Estimated by a model fitted to DFT

[ML-r²SCAN+rVV10] cubic Al(100)/cubic CdSe(110) junction (remark: this method failed a lab check: work of separation): work of separation = 0.6 J/m²